{"compound": "Sr₂Bi₂Te₅", "space_group": "P3̄m1", "system": "(0001)-oriented surface", "method": "ML-r²SCAN+rVV10", "ionization potential [eV]": 5.87}
{"compound": "BaBiGaO₄", "space_group": "P2₁2₁2₁", "system": "(012)-oriented surface", "method": "ML-RPBE", "DFT-RPBE OOH adsorption energy [eV]": 3.77}